These calculated values have been blurred a little, so none is exact.

Evaluating the shift in the Schottky barrier for electrons for the arsenic interstitial at site 2 (2 Ti, 2 Ge and 3 Si neighbours) in an amorphous Ti0.50(Si,Ge)0.50 contact layer on Si0.5Ge0.5 (sample 5) with approximate r2SCAN (VASP, relaxed) gives about 0.19 eV.
According to approximate r2SCAN meta-GGA, the shift of ΔEv and ΔEc (Ge − Si0.25Ge0.75) for Sn in place of Ge or Si at the interface of Ge on Si0.25Ge0.75(001) (1.59×10¹⁴ per cm²) (remark: the alloy is an ordered stand-in) equals 0.03 eV.
In the case of diffusion of niobium-site cobalt via niobium vacancies in Nb, the highest solute-jump saddle-point energy Esp from approximate r2SCAN meta-GGA is about 1.2 eV.
For the boron-vacancy pair (B_Si–V_O) in HfO4Si (I4_1/amd), the approximate HSE06 hybrid DFT metastable (2-/3-) defect level above the top of the valence band is about 6.76 eV.
We report the approximate HSE06 hybrid DFT metastable (2-/3-) defect level above the top of the valence band for the aluminum-strontium pair (Al_Hf–Sr_Hf) in ferroelectric orthorhombic HfO2 as 1.65 eV.
The approximate r2SCAN meta-GGA value of the change in ΔEv and ΔEc (Si0.75Ge0.25 − Si) for a substitutional C impurity (Ge or Si site) at the Si0.75Ge0.25-on-Si(110) interface (at a coverage of 1.19 × 10¹⁴ atoms cm⁻²) (remark: the alloy is an ordered stand-in) is 0.0 eV.
The predicted E_bind (energy released on pairing) for (Ge_Y-Zr_Y)[0] from Ge_Y[-] + Zr_Y[+] for the germanium-zirconium pair (Ge_Y–Zr_Y) in cubic O3Y2 (Ia-3), using approximate r2SCAN meta-GGA, is 0.48 eV.
Approximate HSE06 hybrid DFT E_bind (energy released on pairing) for neutral pair from neutral constituents for the oxygen-oxygen pair (O_i–O_i) in alpha-quartz O2Si: about 1.71 eV.
Applied to the GaAs/Ge(110) heterojunction with Be replacing an interfacial Ge atom (at a coverage of 1.46 × 10¹⁴ atoms cm⁻²), approximate r2SCAN meta-GGA gives the energy on the substitutional site in the interior of Ge relative to the main interface site as about 0.20 eV.
The table lists the approximate HSE06 hybrid DFT (0/-) defect level below the bottom of the conduction band for Al on Zr's site next to Ta on Hf's site in HfZrO4 (Pc, an ordered alloy) as 0.76 eV.
Estimated barrier height ΦBp for a Hf3Rh5/GaN(000-1) Schottky contact (remark: this method failed its lab check) (approximate r2SCAN with HSE06 band edges): 2.2 eV.
With approximate r2SCAN+rVV10, the work of separation for the MoSe2(0001)/CuBS2(110) interface is about 0.16 J/m^2.
Approximate HSE06 hybrid DFT | the beryllium-hydrogen pair (Be_B–H_i) in hexagonal BN | E_bind (energy released on pairing) for neutral pair from neutral constituents | about 4.8 eV
At the approximate HSE06 + spin-orbit coupling level, the CBM of InAs relative to CdSe for the junction between CdSe and InAs (substrate: InAs(110)) (remark: this method failed a lab check: barrier for electrons) is about -0.3 eV.
Property: (0/-) defect level above the top of the valence band; system: the carbon-silicon pair (C_B–Si_B) in BN (F-43m) (remark: at or just beyond a band edge in HSE06); approximate HSE06 hybrid DFT value: about 5.81 eV.
The value we adopt for the approximate r2SCAN (VASP, relaxed, k points: 4) shift in the Schottky barrier for electrons of Ga_Ge at the a-Ti0.33(Si,Ge)0.67/Si0.5Ge0.5 interface (layer 1, site 4, neighbors: 2 Ti + 1 Ge + 2 Si, sample 4) is about 0.19 eV.
